| Compound | Space group | System | Method | Remark | Result |
|---|---|---|---|---|---|
| Rb₃KBe₂F₈ | P3̄m1 | - | ML-r2SCAN | - | hole mass 19.9 m_e |
| SrTi2V2Au | R-3m | - | ML-r2SCAN | - | predicted band gap 0.00 eV |
| WMoS₄ | Amm2 | chlorine dopant on a sulfur site | ML-HSE06 | further charges may be stable | transition level above valence band (+1/0) 1.00 eV |
| Li6Pr4Ga3N6 | P21/c | - | ML-HSE06 | 4f levels left out | predicted band gap 0.00 eV |
| a-Si₅C₇₂H₂₃ (2.128 g/cc) | - | - | ML-r²SCAN+rVV10 | a learned potential made the glass | formation energy 0.34 eV/atom |
| ScRh/ZnS(110) Schottky junction | - | - | ML-r2SCAN | - | interface energy 0.01 J/m² |
| Ca₂YAgSe₄ | P4/mbm | - | ML-r²SCAN+rVV10 | - | mean electron effective mass 0.42 m_e |
| MgCdTe₂ | Cm | interstitial hydrogen atom, in the growth that favours it most | ML-r²SCAN+rVV10 with HSE06 band edges | further charges may be stable | formation energy with Fermi level in mid gap 1.98 eV |